Note: every value here is a machine-learned estimate of the named method's result; none was calculated or measured. Some random noise has been added.

The ML-predicted HSE06 hybrid DFT data give the binding energy (energy cost of separating the pair) for neutral defects for interstitial Hf next to interstitial Li in zinc-blende ZnSe (F-43m) as about 0.36 eV.
The solute segregation energy (energy with the dopant at its preferred interface site less that with it in the semiconductor) that ML-predicted r2SCAN meta-GGA assigns to an extra Ru atom between lattice sites at the interface of Ge (111) with an overlayer of Zr (remark: an idealized interface) is -3.28 eV.
Estimated E_b for neutral pair from neutral constituents (isolated defects minus complex) for a defect pair of an In-for-Ge substitution and an interstitial Au atom in zincblende SiGe (F-43m, compositionally ordered alloy) (ML-predicted HSE06 hybrid DFT): about 1.2 eV.
For reference, the ML-predicted HSE06 hybrid DFT complex binding energy (isolated defects minus complex) for neutral pair from neutral constituents for the V_Mo-Hf_Mo complex in 2H-moly disulfide is 0.8 eV.
The ML-predicted r2SCAN meta-GGA result for the relaxed work of adhesion of an interface holding an amount of Mg equivalent to 1/4 ML between Cd (0001) and B-terminated ScB₂ (112̄1) (aluminium diboride type) (remark: not checked against measurements) is 1.17 J/m².
The binding energy of the added interstitial obtained with ML-predicted HSE06 hybrid DFT for the Sc interstitial held at the vacancy-centred Be3V cluster in diamond cubic Si (Fd-3m) (remark: all defects neutral) is 3.33 eV.
The ML-predicted r2SCAN meta-GGA interfacial work of separation (both surfaces relaxed, impurity retained by the one that binds it more strongly) for Rh (001) on BaWO₄ (001) (scheelite type) with 9.5 P atoms per square nanometre trapped beneath the film (remark: not checked against measurements) is about 0.0 J/m².
The binding energy E$_b$ for neutral defects (positive means attraction) obtained with ML-predicted HSE06 hybrid DFT for an arsenic-for-nitrogen substitution complexed with a vacant boron site ($\mathrm{As_{N}}$–$\mathrm{Va_{B}}$) in BN (F$\bar{4}$3m) is 6.4 eV.
For an aluminum–antimony defect pair (Al_i–Sb_Si) in diamond cubic Si (Fd-3m), ML-predicted HSE06 hybrid DFT gives the pairing energy (neutral pair from neutral constituents, energy cost of separating the pair) as about 0.0 eV.
Modelling a complex of a barium substitutional on silicon and a bromine substitutional on germanium in zincblende Si<sub>0.5</sub>Ge<sub>0.5</sub> (compositionally ordered alloy) with ML-predicted HSE06 hybrid DFT, one finds that the binding energy (positive if they attract) (between neutral defects) is 3.6 eV.
For interstitial Mo in the interfacial region of Ca/Ge (001) (remark: an idealized interface), the ML-predicted r2SCAN meta-GGA dopant segregation energy (positive if the dopant prefers the semiconductor interior to every interface site) is about -2.4 eV.
Within the ML-predicted HSE06 hybrid DFT approximation, the binding energy (neutral defects, positive means attraction) for the (Hfᵢ + Crᵢ) complex in Ge takes the value 1.35 eV.
Method: ML-predicted r2SCAN meta-GGA; property: best-site segregation energy; structure: the F interstitial at the junction of a-La₂O₃ and Ge (001) (remark: an idealized interface; a learned potential made the glass); value: about -2.3 eV.
For a vacancy decorated with three Zn on adjacent substitutional sites in Si with the vanadium interstitial attached, the neutral-interstitial binding energy at the ML-predicted HSE06 hybrid DFT level of theory is 2.2 eV.
The ML-predicted r²SCAN+rVV10 data give the work of adhesion (energy per area to part the interface into relaxed surfaces, leaving the impurity where the energy is lower) for a layer of Ag (001) on a substrate of BeAl₂O₄ (100) (olivine type) with Mn at an areal density of 3.1 nm^-2 sandwiched between them (remark: this method failed a lab check: a work of adhesion's change between two substrates) as 2.1 J/m².
